At the ML-r2SCAN level, the Cu-Co-Bi compound Cu<sub>2</sub>Co<sub>3</sub>Bi<sub>2</sub> (C2/m, No. 12) shows an elastic tensor component C<sub>33</sub> of 91 GPa.

At the ML-r2SCAN level, NiLiCu (P-1) shows an elastic tensor component C<sub>33</sub> of 173 GPa.

According to ML-r²SCAN+rVV10, Ca<sub>4</sub>SbAsO (Cmcm, No. 63) has an elastic tensor component C<sub>33</sub> of 114 GPa.

At the ML-r2SCAN level, Y2RhCu3Ge4 (P-4m2) shows an elastic tensor component C<sub>33</sub> of 166 GPa.

At the ML-r²SCAN+rVV10 level, cesium lanthanum zinc telluride (CsLaZnTe<sub>3</sub>) (Cmcm, No. 63) shows an elastic tensor component C<sub>33</sub> of 48 GPa.

According to ML-r2SCAN, the Al-Ru compound Al<sub>3</sub>Ru (Immm, No. 71) has an elastic tensor component C<sub>33</sub> of 249 GPa.

According to ML-r2SCAN, the Sc-Pt-Pd compound Sc<sub>3</sub>Pt<sub>2</sub>Pd (P4/mmm, No. 123) has an elastic tensor component C<sub>33</sub> of 193 GPa.

According to ML-r2SCAN, titanium ruthenium silicide (Ti<sub>4</sub>RuSi) (I422, No. 97) has an elastic tensor component C<sub>33</sub> of 248 GPa.